# Estimates from a network trained on simulations for materials that may not exist (not first-principles results)

When La4Nb24ZnIn3 [P-42_1m, No. 113] is calculated with ML-r²SCAN, the reflectivity (633 nm) is 61.0 %.
We ran ML-r²SCAN on La6CoRuSn2 [I4/mmm] and found that its reflectivity (633 nm) is 49.5 %.
When LiCu2Se2 [I4/mmm, No. 139] is calculated with ML-r²SCAN, the reflectivity (633 nm) is 10.7 %.
When YRh12B6 [R-3m, No. 166] is calculated with ML-r²SCAN, the reflectivity (633 nm) is 60.3 %.